Surrogate-model predictions

Calculations on the Lu_Ga-Y_Ga complex in ZB gallium arsenide with ML-estimated HSE06 yield a pair binding energy (energy released on pairing) for p-type limit, E_F = E_v of -0.05 eV.
With ML-predicted r²SCAN, we obtain for Ti migration by the vacancy mechanism in Ge [Fd-3m] (diamond-cubic, on Ge's site, paired with a vacancy of Ge, charge +1) a migration barrier of 1.32 eV.
Calculations on the Nb_Al-P_As complex in zincblende aluminum arsenide [F4̄3m] with ML-HSE06 yield a pair binding energy (energy released on pairing) for Nb_Al²⁺ + P_As⁰ ⇌ (Nb_Al–P_As)²⁺ of 0.03 eV.
Calculations on the In_Hf-Hᵢ complex in tetragonal hafnium silicate [I4₁/amd] with ML-HSE06 yield a pair binding energy (energy released on pairing) for neutral defects of 6.34 eV.
With surrogate HSE06, we obtain for the Ga_Al-Sr_Al complex in alpha-aluminum oxide a pair binding energy (energy released on pairing) for neutral defects of 0.15 eV.
Calculations on the Mn_Si-Pt_Si complex in diamond cubic silicon [Fd3̄m] with surrogate HSE06 yield a pair binding energy (energy released on pairing) for p-type limit, E_F = E_v of 0.55 eV.
With estimated r²SCAN, we obtain for Cl interstitial migration in hexagonal molybdenum disulphide [P6₃/mmc] (bulk 2H, -1 charge state) a migration barrier of 0.92 eV.
Calculations on the Ga_Si-Ga_Si complex in tetragonal zirconium silicate [I4₁/amd] with ML-estimated HSE06 yield a pair binding energy (energy released on pairing) for Ga_Si⁰ + Ga_Si⁺ ⇌ (Ga_Si–Ga_Si)⁺ of 0.79 eV.
Calculations on the Ti_Hf-Mnᵢ complex in baddeleyite-type hafnia with surrogate HSE06 yield a pair binding energy (energy released on pairing) for Ti_Hf⁰ + Mnᵢ²⁺ ⇌ (Ti_Hf–Mnᵢ)²⁺ of 0.52 eV.
Calculations on the Al_Si-Na_Si complex in α-quartz silica [P3₂21] with estimated HSE06 (remark: shallow levels aren't counted) yield a donor level (+/0) above E_v of 1.43 eV.
Calculations on a Ga interstitial paired with the vanadium interstitial in wurtzite gallium nitride with ML-HSE06 (remark: shallow levels aren't counted) yield a transition level (5+/3+) above E_v of 1.03 eV.
Calculations on the Ba_Al-Ge_Al complex in rhombohedral perovskite LAO with estimated HSE06 (remark: shallow levels aren't counted) yield a donor level (+/0) below E_c of 4.14 eV.
Calculations on the As_Zr-P_Zr complex in monoclinic zirconium dioxide [P2₁/c] with ML-estimated HSE06 (remark: shallow levels aren't counted) yield a triple donor level (3+/2+) above E_v of 0.28 eV.
Calculations on the Si_Cu-V_O complex in cubic copper(I) oxide [Pn3̄m] with surrogate HSE06 (remark: shallow levels aren't counted) yield an acceptor level (0/−) above E_v of 1.81 eV.
Calculations on the In_Ge-Oᵢ complex in rutile germania with estimated HSE06 yield a pair binding energy (energy released on pairing) for n-type limit, E_F = E_c of -0.56 eV.
Calculations on the V_Zn-Mnᵢ complex in zincblende zinc sulphide with estimated HSE06 yield a pair binding energy (energy released on pairing) for neutral defects of 4.89 eV.
Calculations on the Zr_La-Naᵢ complex in A-type lanthana with ML-HSE06 yield a pair binding energy (energy released on pairing) for Zr_La⁺ + Naᵢ⁺ ⇌ (Zr_La–Naᵢ)²⁺ of 0.28 eV.
Calculations on the V_Si-Liᵢ complex in 4H-silicon carbide with ML-HSE06 yield a pair binding energy (energy released on pairing) for n-type limit, E_F = E_c of 4.6 eV.
Calculations on the Hf_Si-V_Si complex in β-silicon nitride with surrogate HSE06 yield a pair binding energy (energy released on pairing) for n-type limit, E_F = E_c of -0.36 eV.
Calculations on the Y_Al-Kᵢ complex in wurtzite aluminum nitride with ML-predicted HSE06 (remark: shallow levels aren't counted) yield a transition level (+/−) above E_v of 5.31 eV.
Calculations on the Beᵢ-Feᵢ complex in monoclinic ordered Hf₀.₅Zr₀.₅O₂ [Pc] (modeled as an ordered alloy) with surrogate HSE06 (remark: shallow levels aren't counted) yield a transition level (0/2−) above E_v of 5.17 eV.
Calculations on the Al_Ga-P_In complex in CuAu-I ordered In₀.₅Ga₀.₅As (modeled as an ordered alloy) with estimated HSE06 yield a pair binding energy (energy released on pairing) for Al_Ga⁰ + P_In²⁺ ⇌ (Al_Ga–P_In)²⁺ of 0.02 eV.
Calculations on the Cr_C-N_C complex in cubic diamond (carbon) with ML-predicted HSE06 (remark: shallow levels aren't counted) yield a donor level (+/0) above E_v of 3.14 eV.
Calculations on F on N's site next to Na on B's site in h-BN [P63/mmc] with ML-HSE06 (remark: shallow levels aren't counted) yield a double acceptor level (−/2−) above E_v of 4.93 eV.